Crystal  Space group  Method  Density [g/cm³]
TaCoTe$_2$  Cmce, no. 64  ML-r2SCAN+rVV10  9.00
C$_7$H$_{16}$NPSi  P2$_1$/m, no. 11  ML-r2SCAN+rVV10  1.31